Machine-learning estimates, not calculations

monoclinic hafnium(IV) oxide, Al_i migration, q = +1
functional: ML-r2SCAN
migration barrier: 2.61 eV

4H-carborundum (P63mc), N–Sc defect pair (N_i–Sc_Si)
functional: surrogate HSE06
remark: shallow levels aren't counted
(0/-1) CTL above the VBM: 1.58 eV